crystal; space group; system; theory; remark; result
lithium aluminum disulfide (LiAlS2); I-42d, #122; -; ML-r2SCAN+rVV10; -; static εr 6.43
NbVSe3; R-3, #148; -; ML-r2SCAN; -; shear modulus of elasticity 44.5 GPa
C5H6B4; P-1, #2; -; ML-r2SCAN+rVV10; -; electron band mass 5.2 m0
dialuminium titanium pentaoxide (Al2TiO5); Cmcm, #63; Zn_Al, in the growth that favours it most; ML-r2SCAN with HSE06 band edges; further charges may be stable; defect formation energy with EF halfway between the VBM and CBM 0.94 eV
CdMg4Te4Se (011); Imm2, #44; from the bulk band edges; ML-r2SCAN+rVV10; -; ionization potential 6.14 eV
Zr5WO13; P21/c, #14; -; ML-HSE06; without LO-TO splitting; top zone-centre optical mode 869 1/cm
VH2/Si(111) Schottky contact; -; -; ML-r2SCAN with HSE06 band edges; this method failed a lab check; Schottky barrier height for electrons 0.37 eV
Ta2Zn3Se2S6; Pmc21; Zn and Ta on each other's sites, charge: 0; ML-r2SCAN; -; antisite pair formation energy (nearby sites) 2.11 eV
amorphous Si28C37N24B11 at 2.530 g/cm³; -; -; ML-r2SCAN+rVV10; a learned potential made the glass; energy of formation from the elements -0.16 eV/atom
CdMnV2O7; C2, #5; at 300 K; ML-r2SCAN+U; -; monoisotopic lattice thermal conductivity 1.61 W/mK
Fm-3m CsF(110) on Pm-3m ScAl3(111); -; -; ML-r2SCAN+rVV10; this method failed a lab check; W_sep 0.70 J/m^2
InAsP (P content 56.25%)–In0.5Ga0.5As0.9375P0.0625 heterointerface on a (001) InP substrate; -; -; ML-HSE06 + SOC; this method failed a lab check; ΔEc (In0.5Ga0.5As0.9375P0.0625 relative to InAs0.4375P0.5625) -0.06 eV
crystalline Nb3ScN4 in contact with amorphous HfO2; -; -; ML-r2SCAN; a learned potential made the glass; unrelaxed work of adhesion 2.00 J/m^2
In0.375Ga0.625As0.4375P0.5625–In0.0625Ga0.9375As0.625Sb0.375 heterointerface on a (110) GaAs substrate; -; -; ML-HSE06 + SOC; this method failed a lab check; ΔEc (In0.0625Ga0.9375As0.625Sb0.375 relative to In0.375Ga0.625As0.4375P0.5625) 0.03 eV
HfTi2Pd4Sn4 (110); I-42m, #121; from the bulk band edges; ML-r2SCAN; -; ionization potential 4.62 eV
Ca3HoZn4; P4/mmm, #123; neutral Vac_Ca, Ca-rich; ML-r2SCAN; -; defect formation energy 1.74 eV